Crystal  Space group  Functional  Conduction band spin-splitting energy [meV]
Cs2Zn2PtSe4  Fmmm  ML-r2SCAN+SOC  0.0
Cs2Ag2HfSe2Te2  #62  ML-r2SCAN+SOC  0.0
ordered Hg0.5Zn0.5FeTe2  #82  ML-r2SCAN+SOC  1.1
RbAgHfO3  #8  ML-r2SCAN+SOC  0.0
Cu2Se5  #19  ML-r2SCAN+SOC  2.7
C6F7N3OS  #2  ML-r2SCAN+SOC  0.0
K2NaZrSeBrF4  #107  ML-r2SCAN+SOC  0.0
Ba3O2Se  #139  ML-r2SCAN+SOC  0.0